Estimated by a model fitted to DFT

* tetragonal Hf3Si2(110)/cubic scandium trialuminide (110) interface: surrogate r2SCAN+rVV10 work of separation 3.43 J/m²
* tetragonal bismuth oxyfluoride (001)/tetragonal lanthanum fluorosulfide (001) interface: surrogate r2SCAN+rVV10 work of separation 0.44 J/m²
* orthorhombic divanadium carbide (010)/orthorhombic aluminum titanate (010) interface: surrogate r2SCAN+rVV10 (remark: this method failed a lab check: work of separation) work of separation 2.06 J/m²
* Cmcm ZrTe5(010) on Fm-3m Pt(100): surrogate r2SCAN+rVV10 work of separation 1.8 J/m²
* tetragonal Hf3Si2(110)/orthorhombic lanthanum ferrite (110) interface: surrogate r2SCAN+rVV10 (remark: this method failed a lab check: work of separation) work of separation 2.98 J/m²
* hexagonal zirconium(10-11)/cubic aluminum(111) interface: surrogate r2SCAN+rVV10 work of separation 3.08 J/m²
* Pm-3m TiIr3(100) on C2/m NbSb2(10-1): surrogate r2SCAN+rVV10 work of separation 2.89 J/m²
* cubic LaPt2(110)/cubic boron nitride (110) interface: surrogate r2SCAN+rVV10 (remark: this method failed a lab check: work of separation) work of separation 1.59 J/m²
* hexagonal titanium(10-11)/cubic praseodymium hexaboride (111) interface: surrogate r2SCAN+rVV10 work of separation 3.9 J/m²
* orthorhombic palladium monosilicide (111)/cubic HoAuSn(110) interface: surrogate r2SCAN+rVV10 (remark: this method failed a lab check: work of separation) work of separation 2.31 J/m²
* zirconium(0001) on top of beryllium aluminate (100) (olivine type): surrogate r2SCAN+rVV10 (remark: this method failed a lab check: a work of adhesion's change between two substrates) work of separation 2.29 J/m²
* cubic zirconium carbide (100)/monoclinic zinc tungstate (010) interface: surrogate r2SCAN+rVV10 (remark: this method failed a lab check: work of separation) work of separation 1.59 J/m²
* cubic calcium(100)/hexagonal zinc sulfide (0001)A [4H polytype] interface: surrogate r2SCAN+rVV10 (remark: this method failed a lab check: work of separation) work of separation 1.83 J/m²
* tetragonal TiAlN2(001) [rock salt (100)]/rhombohedral boron subphosphide (10-11) interface: surrogate r2SCAN+rVV10 (remark: this method failed a lab check: work of separation) work of separation 2.37 J/m²
* cubic sodium bromide (110)/cubic boron nitride (110) interface: surrogate r2SCAN+rVV10 work of separation 0.26 J/m²
* tetragonal Gd2BiO2(101)/trigonal zirconium ditelluride (0001) interface: surrogate r2SCAN+rVV10 work of separation 0.71 J/m²
* cubic YNiSb(110)/tetragonal hafnium oxide (100) interface: surrogate r2SCAN+rVV10 work of separation 1.55 J/m²
* tetragonal chromium dioxide (110)/orthorhombic BiCuS2(001) interface: surrogate r2SCAN+rVV10 (remark: this method failed a lab check: work of separation) work of separation 1.03 J/m²
* tetragonal NbRu(111)/rhombohedral NaTmS2(0001) interface: surrogate r2SCAN+rVV10 (remark: this method failed a lab check: work of separation) work of separation 1.64 J/m²
* cubic TiRe(100)/hexagonal zirconium monotelluride (10-10) interface: surrogate r2SCAN+rVV10 work of separation 1.86 J/m²
* orthorhombic copper monotelluride (001)/cubic LaMg(110) interface: surrogate r2SCAN+rVV10 work of separation 1.74 J/m²
* Cmcm ScSi(010) on P-4m2 Ga2AsP(100) [zincblende (110)]: surrogate r2SCAN+rVV10 (remark: this method failed a lab check: work of separation) work of separation 1.65 J/m²
* hexagonal lanthanum(0001)/cubic yttrium hexaboride (111) interface: surrogate r2SCAN+rVV10 work of separation 2.13 J/m²
* P63/mmc Mo2GaC(0001) on P63/mmc Ti(10-11): surrogate r2SCAN+rVV10 work of separation 5.56 J/m²
* hexagonal Ta2GaC(0001)/tetragonal thorium oxytelluride (001) interface: surrogate r2SCAN+rVV10 (remark: this method failed a lab check: work of separation) work of separation 1.48 J/m²
* tetragonal indium bismuthide (001)/tetragonal CuAu(001) interface: surrogate r2SCAN+rVV10 work of separation 1.57 J/m²
* cubic HfIr3(100)/orthorhombic SrSn(111) interface: surrogate r2SCAN+rVV10 work of separation 3.39 J/m²
* cubic calcium oxide (100)/tetragonal praseodymium oxytelluride (101) interface: surrogate r2SCAN+rVV10 work of separation 0.7 J/m²
* orthorhombic copper diselenide (010)/monoclinic tantalum ditelluride (20-1) interface: surrogate r2SCAN+rVV10 work of separation 0.32 J/m²
* rhombohedral tellurium trioxide (01-12)/rhombohedral lanthanum aluminate (11-20) interface: surrogate r2SCAN+rVV10 work of separation 3.15 J/m²
* cubic PrMg(110)/monoclinic Pt3Si(11-1) interface: surrogate r2SCAN+rVV10 work of separation 3.51 J/m²
* hexagonal CoSn(0001)/hexagonal titanium aluminum carbide 312 (0001) interface: surrogate r2SCAN+rVV10 work of separation 4.91 J/m²